Estimated by a model fitted to DFT

## Im-3m W(100) on P63/mmc RhTe(10-10)
ML-predicted r2SCAN+rVV10 results
work of separation: 3.5 J m⁻²

## orthorhombic Ru$_2$Si(010)/cubic CsHgF$_3$(110)
ML-predicted r2SCAN+rVV10 results
remark: this method failed a lab check: work of separation
work of separation: 1.6 J m⁻²

## Pm-3m PaIr3(111) on R-3c NaNO3(0001)
ML-predicted r2SCAN+rVV10 results
remark: this method failed a lab check: work of separation
work of separation: 1.7 J m⁻²

## Fm-3m LaMg3(111) on P6/mmm ZrB2(10-11)
ML-predicted r2SCAN+rVV10 results
work of separation: 2.7 J m⁻²

## cubic LaPt$_2$(111)/cubic YPd$_3$(111)
ML-predicted r2SCAN+rVV10 results
work of separation: 3.2 J m⁻²

## tetragonal Ta$_5$Si$_3$(101)/fcc Cu(100)
ML-predicted r2SCAN+rVV10 results
work of separation: 3.5 J m⁻²

## P42/mnm SnO2(100) on P42/mnm TiO2(100)
ML-predicted r2SCAN+rVV10 results
work of separation: 0.6 J m⁻²

## hexagonal WN(10$\bar{1}$0)/tetragonal Bi$_2$O$_2$Se(103)
ML-predicted r2SCAN+rVV10 results
remark: this method failed a lab check: work of separation
work of separation: 0.9 J m⁻²

## Fm-3m PaN(111) on Fm-3m Mg2Sn(111)
ML-predicted r2SCAN+rVV10 results
remark: this method failed a lab check: work of separation
work of separation: 1.7 J m⁻²

## orthorhombic Nb$_5$B$_6$(010)/orthorhombic BaPd(010)
ML-predicted r2SCAN+rVV10 results
work of separation: 2.1 J m⁻²

## L12 CuAu$_3$(110)/rhombohedral BaTiO$_3$(11$\bar{2}$0)
ML-predicted r2SCAN+rVV10 results
remark: this method failed a lab check: work of separation
work of separation: 1.3 J m⁻²

## rock-salt NdS(100)/fcc Th(100)
ML-predicted r2SCAN+rVV10 results
work of separation: 1.3 J m⁻²

## orthorhombic perovskite NaMgF$_3$(010)/rock-salt TbN(100)
ML-predicted r2SCAN+rVV10 results
work of separation: 0.9 J m⁻²

## V(110) on KMgF3(110) (cubic perovskite structure)
ML-predicted r2SCAN+rVV10 results
remark: this method failed a lab check: a work of adhesion's change between two substrates
work of separation: 0.8 J m⁻²

## P63/mmc Ru2B3(10-12) on Pmmn Ag3Sn(001)
ML-predicted r2SCAN+rVV10 results
work of separation: 2.8 J m⁻²

## orthorhombic V$_3$B$_4$(110)/fcc Co(111)
ML-predicted r2SCAN+rVV10 results
work of separation: 4.5 J m⁻²

## orthorhombic IrGe(011)/rhombohedral RbTbSe$_2$(0001)
ML-predicted r2SCAN+rVV10 results
remark: this method failed a lab check: work of separation
work of separation: 0.4 J m⁻²

## K(110) on V2C(110) (ζ-Fe2N structure)
ML-predicted r2SCAN+rVV10 results
remark: this method has passed no lab check, and failed one on pairs that react
work of separation: 1 J m⁻²

## P-3m1 Ag2F(10-10) on Pa-3 PdAs2(110)
ML-predicted r2SCAN+rVV10 results
work of separation: 1.2 J m⁻²

## P42/m La2Pd2O5(100) on P-3m1 SnSe2(0001)
ML-predicted r2SCAN+rVV10 results
work of separation: 0.5 J m⁻²

## fcc Pd(111)/MAX-phase Ti$_2$GaN(0001)
ML-predicted r2SCAN+rVV10 results
work of separation: 5.8 J m⁻²

## hcp Er(0001)/rhombohedral Sr$_2$NBr(10$\bar{1}$4)
ML-predicted r2SCAN+rVV10 results
remark: this method failed a lab check: work of separation
work of separation: 1.1 J m⁻²

## Zr(0001) deposited on MoN(10$\bar{1}$0)
ML-predicted r2SCAN+rVV10 results
remark: this method has passed no lab check, and failed one on pairs that react
work of separation: 4.2 J m⁻²

## Cmcm YGe3(010) on Pnma La2TiO5(100)
ML-predicted r2SCAN+rVV10 results
remark: this method failed a lab check: work of separation
work of separation: 1.8 J m⁻²